Estimates for ideal, clean interfaces

Within ML-estimated r2SCAN+rVV10, HfIr3(100) [Pm-3m]/MgH2(110) [P42/mnm] (remark: this method failed a lab check: work of separation) is found to have a work of separation of 3.04 J/m².
Within ML-estimated r2SCAN+rVV10, Hf5Al3N(0001) [P63/mcm]/AlAs(111)B [F-43m] (remark: this method failed a lab check: work of separation) is found to have a work of separation of 2.63 J/m².
TiTe2(0001) [P-3m1]/ZrO2(101) [P42/nmc] was studied in ML-estimated r2SCAN+rVV10 (remark: this method failed a lab check: work of separation), where its work of separation equals 0.45 J/m².
Within ML-estimated r2SCAN+rVV10, Ir(111) [Fm-3m]/NiAl(110) [Pm-3m] is found to have a work of separation of 4.85 J/m².
Within ML-estimated r2SCAN+rVV10, TlI(001) [Cmcm]/BeO(10-10) [P63mc] is found to have a work of separation of 0.46 J/m².
Within ML-estimated r2SCAN+rVV10, Sc3InN(100) [Pm-3m]/ScGe(111) [Cmcm] is found to have a work of separation of 2.37 J/m².
Within ML-estimated r2SCAN+rVV10, RuAl(110) [Pm-3m]/CsBr(110) [Pm-3m] (remark: this method failed a lab check: work of separation) is found to have a work of separation of 0.56 J/m².
I4/mcm Mo5Ge3(100) on P4/mbm Nb3Si2(100) was studied in ML-estimated r2SCAN+rVV10, where its work of separation equals 3.34 J/m².
Within ML-estimated r2SCAN+rVV10, TiS2(0001) [P-3m1]/BaZrN2(001) [P4/nmm] is found to have a work of separation of 0.98 J/m².
Within ML-estimated r2SCAN+rVV10, Pm-3m TiRe(111) on P63mc MgTe(10-10) (remark: this method failed a lab check: work of separation) is found to have a work of separation of 2.04 J/m².
Mo(111) [Im-3m]/TlI(001) [Cmcm] was studied in ML-estimated r2SCAN+rVV10 (remark: this method failed a lab check: work of separation), where its work of separation equals 1.35 J/m².
Li(110) [Im-3m]/Pt2B(0001) [P63/mmc] was studied in ML-estimated r2SCAN+rVV10, where its work of separation equals 2.85 J/m².